# Output of a DFT surrogate (not first-principles results)

[ML-r²SCAN] Cd2YAlSe5 (Cmc21): clamped-ion permittivity ε∞ computed with the r2SCAN functional = 6.46
[ML-r2SCAN+rVV10] ZrSiO4(101)/TiAl(101) interface (remark: this method failed a lab check): interfacial work of separation = 1.59 J m⁻²
[ML-HSE06] Al2V2O7 (No. 15): estimated bandgap = 2.32 eV
[ML-r²SCAN] Cu(Y) alloy at 400 K: grain boundary segregation free energy = -1.47 eV
[ML-r²SCAN] Sc2BiP(10-10) (No. 194): surface energy γ = 0.84 J m⁻²
[ML-r2SCAN with HSE06 band edges] NiSb2/InP(110) metal-semiconductor junction (remark: this method failed a lab check): barrier height ΦBn = 0.47 eV
[ML-r2SCAN+U] PdVP2O7(110) (No. 14), from the bulk band edges: ionization potential (IP) = 5.67 eV
[ML-r²SCAN] Zn2Cd4Se3S3 (C2/c), (110) surface: surface energy γ = 0.39 J m⁻²